These calculated values have been blurred a little, so none is exact

When Al_Hf-V_O in ferroelectric orthorhombic HfO2 is calculated with approximate HSE06, the association energy (energy released on pairing) for (Al_Hf-V_O)⁺ formed from Al_Hf⁻ + V_O²⁺ is 1.35 eV.

When diffusion of Al-site La via Al vacancies in θ-Al2O3 (space group C2/m) (-3 charge state) is calculated with approximate HSE06 (remark: The r2SCAN search in the smaller supercell gave a path whose top lies 0.3 eV above this path's highest saddle in that same cell), the E_m along [0 1 0] is 2.58 eV.

When N_O-Y_Hf in ordered Hf0.5Zr0.5O2 (space group Pc) (an ordered alloy) is calculated with approximate HSE06, the (0/2-) transition level above the valence band is 2.12 eV.

We ran approximate r2SCAN on Al hopping between interstitial positions in GaN (+3 charge state) and found that its E_m in the (0 0 1) plane is 1.13 eV.

We ran approximate HSE06 on Mo_In-Zr_In in bixbyite In2O3 and found that its (4+/3+) transition level above the valence band is 1.24 eV.

We ran approximate r2SCAN on K hopping between interstitial positions in rutile GeO2 (space group P4_2/mnm) (+1 charge state) and found that its E_m along [0 0 1] is 0.28 eV.

When B_Si-Cl_C in 4H-SiC is calculated with approximate HSE06, the (0/-) acceptor level above the valence band is 2.42 eV.

When N_Te-V_Te in ZnTe is calculated with approximate HSE06 (remark: the host may rearrange around N_Te–v_Te(-1); N_Te–v_Te can rearrange into a lower defect; v_Te can rearrange into a lower defect), the association energy (energy released on pairing) for (N_Te-V_Te)⁻ formed from N_Te⁻ + V_Te⁰ is 0.32 eV.

We ran approximate HSE06 on Zn on Si's site next to interstitial Fe in diamond cubic Si (space group Fd-3m) and found that its (0/-) acceptor level below the conduction band is 0.12 eV.

When Ga_Si-Li_i in α-quartz SiO2 is calculated with approximate HSE06 (remark: Ga_Si–Li_i(-2) can rearrange into a lower defect; the host may rearrange around Ga_Si–Li_i(-2); some electrons of Ga_Si–Li_i(-2) may be the host's own; Ga_Si–Li_i can rearrange into a lower defect), the (0/2-) transition level below the conduction band is 0.37 eV.

When P on Si's site next to P on Si's site in HfSiO4 (space group I41/amd) is calculated with approximate HSE06 (remark: some electrons of P_Si–P_Si(-6) may be the host's own; P_Si–P_Si(-6) may not be converged; the host may rearrange around P_Si–P_Si(-6); some electrons of P_Si(-3) may be the host's own), the association energy (energy released on pairing) for (P_Si-P_Si)⁶⁻ formed from P_Si³⁻ + P_Si³⁻ is -0.66 eV.

We ran approximate HSE06 on Al_Ga-Be_Ga in beta-Ga2O3 and found that its (0/-) acceptor level below the conduction band is 2.82 eV.

When Se on S's site next to a vacancy of Mo in 2H-MoS2 (space group P63/mmc) is calculated with approximate HSE06, the association energy (energy released on pairing) for (Se_S-V_Mo)²⁻ formed from Se_S⁰ + V_Mo²⁻ is 0.3 eV.

When Ca_Zr-N_O in monoclinic ZrO2 is calculated with approximate HSE06, the association energy (energy released on pairing) for n-type limit, E_F = E_c is -0.82 eV.

We ran approximate HSE06 on In_Ge-Sn_Ge in Ge and found that its association energy (energy released on pairing) for neutral pair from neutral constituents is -0.39 eV.

When As_Si-V_Ge in zincblende Si0.5Ge0.5 (an ordered alloy) is calculated with approximate HSE06 (remark: As_Si–v_Ge(0) can rearrange into a lower defect; As_Si–v_Ge(-1) can rearrange into a lower defect), the (0/-) acceptor level above the valence band is 0.45 eV.